Rough figures, taken from calculations and perturbed at random.

For the Si-on-Si0.75Ge0.25(001) heterojunction with In incorporated on an interfacial Ge or Si lattice site (1.66×10¹⁴ per cm²) (remark: the alloy is an ordered stand-in), the energy relative to the main interface site (in place of Ge, in the third atomic layer of Si0.75Ge0.25) at the approximate DFT-r2SCAN level of theory is about 0.09 eV.
Approximate DFT-HSE06 binding energy (positive if they attract) (Fermi level at the valence band's top) for O on C's site next to interstitial F in 4H-SiC (P63mc): 1.2 eV.
For interstitial Cu at the In0.5Al0.5As/InP(001) interface (1.43×10¹⁴ per cm²), the energy relative to the main interface site (as an interstitial, in the interior of InP) at the approximate DFT-r2SCAN level of theory is 0.06 eV.
Going by approximate DFT-r2SCAN, the migration barrier (along [1 -1 1]) for Cl migration by the interstitial mechanism in Y3Al5O12 (Ia-3d, garnet, charge -1) (remark: In r2SCAN a form with the displaced host atom further from the guest, or the host further rearranged, lies up to 0.7 eV below the lowest compact form) should be about 1.25 eV.
The approximate DFT-r2SCAN data give the unrelaxed work of separation for largely disordered NiZr on an a-ZrO2 substrate (remark: a learned potential made the glass) as about 3.7 J/m².
